Machine-learning estimates, not calculations

Task: estimate the ML-HSE06 result for In occupying one Hf site next to Ca on the Hf sublattice in HfZrO4 in Pc (an ordered alloy) (remark: shallow levels aren't counted).
Answer: transition level below conduction band (0/-1) 4.71 eV

Task: estimate the ML-estimated HSE06 result for B on Si's site next to P on Ge's site in zinc-blende SiGe in F-43m (an ordered alloy).
Answer: binding energy (positive if they attract) (Fermi level at the valence band's top) 0.3 eV

Task: estimate the ML-predicted HSE06 result for a beryllium atom at an interstitial site beside a beryllium atom occupying a gallium site in monoclinic Ga2O3.
Answer: binding energy at E_F = the host's own trapped hole's level 0.5 eV

Task: estimate the surrogate HSE06 result for the nearest-neighbour configuration of the B_C substitutional defect and one Ag atom in place of a host C atom in C in Fd-3m.
Answer: binding energy of the neutral pair 3.36 eV

Q: What does estimated HSE06 give for Li on Si's site next to interstitial vanadium (V, which isn't a vacancy) in diamond cubic Si in Fd-3m (remark: shallow levels aren't counted)?
A: The transition level above valence band (+2/+1) is 0.06 eV.

Q: What does surrogate HSE06 give for Ti on C's site next to interstitial Be in 4H-SiC?
A: The complex binding energy with E_F at the conduction band's bottom is 0.96 eV.

Q: What does ML-predicted HSE06 give for a nearest-neighbor pair of tin at an aluminum site and barium at an aluminum site in wurtzite AlN in P63mc?
A: The binding energy (positive if they attract) (Ba_Al(-1) + Sn_Al(-1) → Ba_Al–Sn_Al(-2)) is -0.05 eV.

Q: What does ML-estimated HSE06 give for interstitial Be next to interstitial F in α-quartz SiO2?
A: The binding energy, neutral complex from neutral partners is 3.86 eV.